Crystal, Symmetry, Functional, Electronic part of the relative permittivity (εel)
La₃SiBr₄F, Pnma, ML-r²SCANh, 6.60